# Properties predicted by machine learning for materials that may not exist

ML-DFT (r2SCAN) predicts that cubic CuRhNiSb (#216) has an E_coh with spin-orbit coupling of 4.22 eV/atom.
ML-DFT (r2SCAN) predicts that orthorhombic Ru2Bi2Zn5MgLa7 (#44) has an E_coh with spin-orbit coupling of 3.53 eV/atom.